Approximate values: calculated results with some random noise added.

For a complex of substitutional Be and substitutional Si in cubic C (Fd3̄m), we find the approximate HSE Eb (neutral defects, positive if bound) to be about 3.1 eV.
The approximate HSE Eb (neutral defects, positive if bound) for a complex of a Cl-on-O substitution and a Hf-on-Zr substitution in monoclinic ZrO₂ (P2₁/c) is about 0.09 eV.
Turning to a complex of a Ca-on-Hf substitution and interstitial H in monoclinic HfO₂ (P2₁/c) (remark: the host may rearrange around Ca_Hf(0)), the approximate HSE Eb (neutral defects, positive if bound) amounts to about 4.91 eV.
Entry for a complex of a Sc-on-Hf substitution and a Sc-on-Hf substitution in ferroelectric orthorhombic HfO₂: approximate HSE Eb (neutral defects, positive if bound) = 1.0 eV.
The Eb (neutral defects, positive if bound) obtained with approximate HSE for Ca on Zr's site next to Hf on Zr's site in monoclinic ZrO2 (P21/c) (remark: the host may rearrange around Ca_Zr–Hf_Zr(0); the host may rearrange around Ca_Zr(0)) is -0.16 eV.
The short answer is that the approximate HSE Eb (neutral defects, positive if bound) for Mg on Ga's site next to Mn on Ga's site in wurtzite GaN (P63mc) is 1.03 eV.
[approximate HSE] The Eb (neutral defects, positive if bound) for C on O's site next to F on O's site in HfZrO4 (Pc, an ordered alloy) is 2.8 eV.
Using approximate HSE, we find that the Eb (neutral defects, positive if bound) for a complex of a Ga-on-Zr substitution and a Sc-on-Zr substitution in monoclinic ZrO₂ (remark: the host may rearrange around Ga_Zr–Sc_Zr(0)) is 1.47 eV.
Approximate HSE predicts the Eb (neutral defects, positive if bound) for Al on Hf's site next to Ti on Hf's site in monoclinic HfO2 (P21/c) to be -0.1 eV.
[approximate HSE] The Eb (neutral defects, positive if bound) for Ca on La's site next to a vacancy of O in rhombohedral LaAlO3 (R-3c) is about 4.17 eV.
Our approximate HSE estimate of the Eb (neutral defects, positive if bound) for Mg on Zr's site next to Mg on Zr's site in monoclinic ZrO2 (P21/c) (remark: the host may rearrange around Mg_Zr–Mg_Zr(0)) is 1.25 eV.
What does approximate HSE give for the Eb (neutral defects, positive if bound) of a complex of a N-on-O substitution and interstitial H in alpha-quartz SiO₂? about 5.8 eV.
